Estimates from a network trained on simulations for known or invented materials (not simulated directly).

formula, symmetry, case, method, remark, result
CaPb, P4/mmm, -, ML-r2SCAN, -, direction-averaged coefficient of linear thermal expansion (CLTE) at 300 K 20.9 ppm/°C
InPd₂Se₃, "P-3m1, No. 164", -, ML-r2SCAN, -, bulk resistivity at room temperature 67 uOhm cm
Sr₅SeTe₄, "C2/m, No. 12", -, ML-HSE06, -, optical permittivity ε_opt 5.17
GeTi₂O₁₀P₂, "P2₁/c, No. 14", calculated at 300 K, ML-r2SCAN+U, -, kL (no isotope scattering) 2.99 W/m-K
Al₄Zn₂H₉Rh₁₁, "R3m, No. 160", -, ML-r2SCAN, -, E_f -0.41 eV/atom
"AlAs₀.₈₁₂₅Sb₀.₁₈₇₅/aluminum arsenide heterojunction, (001) orientation, at the in-plane lattice constant of InP", -, -, ML-HSE06 + spin-orbit coupling, this method failed a lab check, ΔEc (second layer relative to the first layer) -0.06 eV
"melt-quenched amorphous germanium-arsenic-selenium (19 at.% Ge, 10 at.% As and 71 at.% Se)", -, -, ML-HSE06, a learned potential made the glass, estimated electronic gap not counting tail states 2.37 eV
amorphous Co71H29 at 1.626 g/cm³, -, -, ML-r2SCAN, a learned potential made the glass, dielectric constant κ (static) 11.8
PaTiPrO₆, "P2₁2₁2₁, No. 19", -, ML-r2SCAN, -, modulus of rigidity 69 GPa
Ga₄Pt₂Mn, "R-3m, No. 166", -, ML-r2SCAN, -, plasma energy ħω_p 5.13 eV
manganese metavanadate, "C2/c, No. 15", -, ML-r2SCAN+U, without LO-TO splitting, highest phonon wavenumber at q = 0 (without LO–TO splitting) 964 cm^-1
film of potassium(110) on strontium fluoride (111), -, -, ML-r2SCAN+rVV10, this method failed a lab check, work of separation 0.19 J/m^2
SnAuPdKTe₄, "C2, No. 5", -, ML-r2SCAN, -, high-frequency dielectric constant ε∞ (r2SCAN) 12.8
plutonium disulfide, "P3₁21, No. 152", -, ML-HSE06, without LO-TO splitting, highest phonon wavenumber at q = 0 (without LO–TO splitting) 320 cm^-1
SnBa₂Se₂O₂, "P2₁/m, No. 11", -, ML-r2SCAN+rVV10, without LO-TO splitting, highest phonon wavenumber at q = 0 (without LO–TO splitting) 596 cm^-1
La6Ti3ZnCu15SnGe12, P-4m2, -, ML-r2SCAN, -, plasma energy ħω_p 2.39 eV